Machine-learning estimates, not calculations

formula & theory & remark & result \\
\hline
Pm-3m MgPd(111) on P63/mmc NiSb(10-10) & surrogate r2SCAN+rVV10 & - & separation work 2.1 J/m² \\
TmAu(100) covered by LiTl(100) & surrogate r2SCAN+rVV10 & - & separation work 2.3 J/m² \\
TaB(111) covered by K(111) & surrogate r2SCAN+rVV10 & - & separation work 1.1 J/m² \\
Mo₂B(101) covered by Hf₅Te₄(110) & surrogate r2SCAN+rVV10 & - & separation work 2.7 J/m² \\
Mg₃Sb₂(101̄1) covered by Mg₂PN₃(100) & surrogate r2SCAN+rVV10 & - & separation work 1 J/m² \\
ScAlN₂(100) [wurtzite (11-20)] covered by Cd(0001) & surrogate r2SCAN+rVV10 & this method failed a lab check: work of separation & separation work 1.2 J/m² \\
Ir₂Si(100) covered by TiRe(110) & surrogate r2SCAN+rVV10 & - & separation work 5.4 J/m² \\
Nb(110) in contact with NaF(110) (rock salt type) & surrogate r2SCAN+rVV10 & this method failed a lab check: a work of adhesion's change between two substrates & ideal work of separation (W_sep) 0.9 J/m² \\
Bi₂OS₂(001) covered by Ru₂B₃(101̄2) & surrogate r2SCAN+rVV10 & this method failed a lab check: work of separation & separation work 1.4 J/m² \\
Cmcm TiSi2(021) on Pm-3m TiRu(110) & surrogate r2SCAN+rVV10 & - & separation work 4 J/m² \\
MoN(101̄1) covered by MnPd(110) & surrogate r2SCAN+rVV10 & - & separation work 2.9 J/m² \\
In(101) in contact with LaB₆(111) (calcium hexaboride type) & surrogate r2SCAN+rVV10 & this method has passed no lab check, and failed one on pairs that react & ideal work of separation (W_sep) 0.9 J/m² \\
Pm-3m LaMg(110) on C2/m Ni3Sn4(20-1) & surrogate r2SCAN+rVV10 & - & separation work 2.3 J/m² \\
Mo(110) in contact with VC(001) (rock salt type) & surrogate r2SCAN+rVV10 & this method has passed no lab check, and failed one on pairs that react & ideal work of separation (W_sep) 4.1 J/m² \\
ScAl₃(111) covered by Pt₃Te₄(0001) & surrogate r2SCAN+rVV10 & - & separation work 1.1 J/m² \\
Fd-3m C(110) on I-42d CuGaTe2(110) & surrogate r2SCAN+rVV10 & - & separation work 2.1 J/m² \\